Estimated by a model fitted to DFT

{"compound": "SrWO4(001) [I41/a]/LaTaO4(100) [P21/c] interface", "method": "ML-r²SCAN+rVV10", "interfacial work of separation [J/m²]": 0.77}
{"compound": "Sc5Si3(10-10) [P63/mcm]/Yb(100) [Fm-3m] interface", "method": "ML-r²SCAN+rVV10", "interfacial work of separation [J/m²]": 2.06}